Estimated by a model fitted to DFT

[ML-estimated r2SCAN+rVV10] I41/amd Sn(110) on P63/mmc BaAgSb(10-12) (remark: this method failed a lab check: work of separation): W_sep = 1 J/m2
[ML-estimated r2SCAN+rVV10] Fm-3m Rb2SnCl6(100) with a R-3c GaF3(01-12) overlayer: W_sep = 0.3 J/m2
[ML-estimated r2SCAN+rVV10] R-3m Ba3As2O8(0001) with a P4/mmm BaNb7O9(001) overlayer (remark: this method failed a lab check: work of separation): W_sep = 0.7 J/m2
[ML-estimated r2SCAN+rVV10] P4/mmm BaNb4O6(001) with a P4/mcc TaTe4(100) overlayer: W_sep = 0.8 J/m2
[ML-estimated r2SCAN+rVV10] Pnma BaH2(001) with a Cmcm TaB(001) overlayer (remark: this method failed a lab check: work of separation): W_sep = 1.5 J/m2
[ML-estimated r2SCAN+rVV10] Pm-3m PaIr3(110) on Pnma Ca3AsN(100) (remark: this method failed a lab check: work of separation): W_sep = 2.8 J/m2
[ML-estimated r2SCAN+rVV10] P-3m1 La2O2S(01-11) with an I4/mmm SnF4(001) overlayer: W_sep = 0.5 J/m2
[ML-estimated r2SCAN+rVV10] Cmcm HfTe5(010) with a Fm-3m VH2(111) overlayer: W_sep = 0.5 J/m2